Estimated by a model fitted to DFT

According to ML-HSE, the (Mo$_\text{Al}$ + S$_\text{N}$) complex in aluminium nitride (remark: shallow levels aren't counted) has a (-1/-2) thermodynamic transition level below the conduction band edge of 0.17 eV. According to surrogate HSE, the (Al$_\text{Zr}$ + Hf$_\text{i}$) complex in monoclinic hafnium zirconate in #7 (ordered alloy) (remark: shallow levels aren't counted) has a (-1/-2) thermodynamic transition level below the conduction band edge of 0.36 eV. According to estimated HSE, the (As$_\text{Hf}$ + Ba$_\text{Hf}$) complex in monoclinic hafnium(IV) oxide (remark: shallow levels aren't counted) has a (+2/+1) thermodynamic transition level below the conduction band edge of 5.25 eV. At the ML-HSE level, interstitial Be next to interstitial Cr in 4H-SiC in P63mc (remark: shallow levels aren't counted) shows a (+4/+3) thermodynamic transition level below the conduction band edge of 3.04 eV.